- α-Co2Si (013) surface: ML-DFT (r2SCAN) E_ads of H2O (r2SCAN) -0.61 eV